Values estimated by a neural network for possibly hypothetical materials (not simulated directly).

Ba2CaCu4Si2 [P3m1], (0001) surface / ML-RPBE / adsorption energy of NH calculated with the RPBE functional -0.60 eV
Ta5GeB2 [I4/mcm], (112) surface / ML-r²SCAN / energy of fluorine adsorption with the regularized-restored SCAN (r²SCAN) functional -2.72 eV
Y5Mg4Al [P4/mmm], (113) surface / ML-RPBE / RPBE adsorption energy of N -2.26 eV
Th2CN [R-3m], (10-14) surface / ML-RPBE / RPBE adsorption energy of N -1.27 eV